Crystal, Space group, Functional, Single-crystal elastic constant C12 [GPa]
ScY, "R-3m, #166", ML-DFT (r2SCAN), 28
Rb3N, "P6322, #182", ML-DFT (r2SCAN), 8